Approximate values: calculated results with some random noise added.

In the case of Zr on Hf's site next to a vacancy of O in HfO2 (Pca21), the transition level below conduction band (-1/-2) from approximate DFT-HSE06 is 0.42 eV.
The predicted transition level below conduction band (+3/+2) for N on O's site next to a vacancy of La in rhombohedral LaAlO3 (R-3c), using approximate DFT-HSE06, is about 4.97 eV.
The approximate DFT-HSE06 data give the transition level below conduction band (0/-2) for the sulfur–lithium complex (S_O–Li_Ga) in β-gallia (C2/m) as about 1.69 eV.
Result for the arsenic–vacancy pair (Vac_Ge–As_Ge) in germanium, approximate DFT-HSE06 level, transition level below conduction band (-2/-3): 0.27 eV.
For the vacancy–hafnium complex (Vac_Al–Hf_Al) in theta-aluminium oxide, the approximate DFT-HSE06 transition level below conduction band (0/-1) is about 5.4 eV.
[approximate DFT-HSE06] The transition level below conduction band (0/-2) for the vacancy–strontium complex (Vac_La–Sr_La) in A-type lanthanum(III) oxide (remark: the host may rearrange around Sr_La–v_La(0); the host may rearrange around Sr_La–v_La(-2)) is 4.2 eV.
In the approximate DFT-HSE06 description of the magnesium–carbon complex (Mg_Si–C_N) in beta-silicon nitride (remark: C_N–Mg_Si can rearrange into a lower defect), the transition level below conduction band (+2/+1) is about 5.59 eV.
The approximate DFT-HSE06 number for the transition level below conduction band (-3/-4) of the oxygen–tungsten complex (O_i–W_Hf) in monoclinic hafnium dioxide (P2_1/c) (remark: the host may rearrange around W_Hf–O_i(-3); the host may rearrange around W_Hf–O_i(-4)) is 0.29 eV.
The entry for the hydrogen–gallium complex (H_i–Ga_Ti) in rutile (titania) (remark: sensitive to the host's soft mode) records the approximate DFT-HSE06 transition level below conduction band (0/-1) as about 0.08 eV.
Note that the approximate DFT-HSE06 transition level below conduction band (0/-2) for Mg on Ti's site in anatase TiO2 (I41/amd) is 2.35 eV.
For the tin–gallium complex (Sn_Si–Ga_Si) in quartz (silicon dioxide) (P3_221) (remark: some electrons of Ga_Si–Sn_Si(-2) may be the host's own), the transition level below conduction band (-1/-2) at the approximate DFT-HSE06 level of theory is about 0.46 eV.
Question: For the magnesium–aluminum complex (Mg_In–Al_In) in bixbyite indium sesquioxide, what is the transition level below conduction band (0/-1) in approximate DFT-HSE06? Answer: about 1.84 eV.
For the niobium–calcium complex (Nb_Hf–Ca_Hf) in monoclinic hafnium dioxide (P2_1/c), the transition level below conduction band (-1/-2) expected from approximate DFT-HSE06 is about 1.17 eV.
At the approximate DFT-HSE06 level, the transition level below conduction band (+2/0) for Ca on Hf's site next to S on O's site in monoclinic HfO2 (P21/c) is 3.5 eV.
For the transition level below conduction band (+3/+2) of the silicon–carbon complex (Si_Al–C_Al) in corundum (aluminium oxide), approximate DFT-HSE06 yields 7.8 eV.
Property: transition level below conduction band (-2/-3); system: the niobium–calcium complex (Nb_Hf–Ca_Hf) in baddeleyite-type hafnium dioxide; approximate DFT-HSE06 value: 0.84 eV.
For the transition level below conduction band (0/-1) of Al on Hf's site next to Mg on Hf's site in HfO2 (Pca21) (remark: the host may rearrange around Al_Hf–Mg_Hf(0); the host may rearrange around Al_Hf–Mg_Hf(-1)), approximate DFT-HSE06 yields about 5.7 eV.
Approximate DFT-HSE06 puts the transition level below conduction band (+3/+2) for the silicon–germanium complex (Si_N–Ge_Si) in beta-silicon nitride (P6_3/m) (remark: Ge_Si–Si_N can rearrange into a lower defect) at 4.44 eV.
